formula, space group, functional, remark, result
Ba3TiGa12, "P4/mmm, tetragonal", ML-DFT (r2SCAN), -, formation energy -0.31 eV per atom
a-Sc0.6Si0.4O1.7/1L WSe2, -, ML-r²SCAN with hybrid band edges, a learned potential made the glass; this method failed a lab check, electron tunneling barrier 1.85 eV